{"compound": "Y3PdCu2", "space_group": "P4/mmm", "method": "ML-r²SCAN", "absorption cross section per particle volume (C_abs/V) for a small sphere immersed in water, 700 to 1350 nm [μm²/μm³]": 6.8}